Throughout this document, values are a machine-learned model's estimates of what the named functional would produce, not calculations or measurements. Some random noise has been added.

As for Ta2Si on SiGe(001) with a single O interstitial at the interface (remark: an idealized interface), the minimum segregation energy (interface minus semiconductor interior, at the most favourable site) with ML-predicted r2SCAN comes out at -0.4 eV.
We consider a single Al interstitial at the interface between ErAs and Si(001) (remark: an idealized interface), for which the ML-predicted r2SCAN segregation energy (energy change on moving the dopant from inside the semiconductor to its most stable interface site) is -3.93 eV.
We report the ML-predicted HSE06 binding energy (energy released when two neutral defects form a neutral pair) for a complex of P on the Se sublattice and Au substituting for W at nearest-neighbour separation in monolayer WSe2 as 1.1 eV.
The value we adopt for the ML-predicted r2SCAN interface segregation energy of the Hf interstitial where LaIr2 meets Si(110) (remark: an idealized interface) is -2.5 eV.
Based on ML-predicted HSE06, the total binding energy (neutral cluster relative to all its separate neutral parts, positive if bound) for the vacancy-centred BiCV cluster in silicon is estimated at 3.01 eV.
Note that the ML-predicted HSE06 defect binding energy (pair and separate parts all uncharged, positive means bound) for bulk 2H-WS2 containing one Cl atom in an interstitial position and one Au atom in an interstitial position as nearest neighbours is 1.11 eV.
For the Ru_i defect and the Pt_i defect in adjacent positions in the ZnTe (F-43m) lattice (remark: all defects neutral), the defect-pair binding energy at the ML-predicted HSE06 level of theory is 1.0 eV.
The trap binding energy (last interstitial only, all species neutral, positive if trapped) obtained with ML-predicted HSE06 for the complex formed when B at an interstitial site joins a vacancy whose nearest neighbours include two Al in Si is 5.6 eV.
In the case of the interface between Re(0001) and TiC(110) (rock salt structure) containing an amount of H equivalent to 1/2 ML (remark: this method has passed no lab check, and failed one on pairs that react), the work of separation (relaxed separated slabs minus the joined interface, per unit area, with the impurity on its preferred side) from ML-predicted r2SCAN+rVV10 is about 4.2 J/m².
Estimated pair binding strength (energy by which the neutral pair lies below its separate neutral constituents) for Zr at an interstitial site next to substitutional Ti on the B site in cubic BN (ML-predicted HSE06): 0.5 eV.
Evaluating the relaxed work of adhesion for the Pd(111)/Zr-ended ZrB2(0001) (aluminium diboride structure) junction incorporating B impurities at 9.9e14 cm⁻² (remark: not checked against measurements) with ML-predicted r2SCAN gives 4.4 J/m².
The entry for Hf at an interstitial site at the interface of Y on Si(001) (remark: an idealized interface) records the ML-predicted r2SCAN bulk-to-interface transfer energy (dopant energy at the best interface site minus that in the semiconductor) as -1.8 eV.
With exchange and correlation described by ML-predicted HSE06, the capture energy (drop in energy on adding one neutral interstitial to the neutral cluster) for germanium containing one F atom in an interstitial position attached to a vacancy with four Ga on neighbouring lattice sites is 2.85 eV.
Applied to interstitial Zr at the junction of PdSn3 and Si(001) (remark: an idealized interface), ML-predicted r2SCAN gives the interfacial segregation energy (energy at the preferred interface site, taking the semiconductor interior as zero) as -2.2 eV.
